| Formula | Space group | Method | Remark | Result |
|---|---|---|---|---|
| BaTiO3/SrHf0.25Sn0.75O3 heterostructure on KTaO3(001) | - | an ML model of a dielectric-dependent hybrid with spin–orbit coupling | this method failed a lab check | valence band discontinuity ΔEv (positive if higher in BaTiO3) 0.97 eV |
| CsCu5O3 | Pmma, #51 | ML-DFT-r2SCAN | - | effective mass of holes 1.92 m_e |
| Mn6FeO12 | R-3, #148 | ML-DFT-r2SCAN | - | estimated energy band gap 0.00 eV |
| InP(110)/Sc2O2S(0001) junction | - | ML-r²SCAN+rVV10 | this method failed a lab check | separation work 0.38 J m⁻² |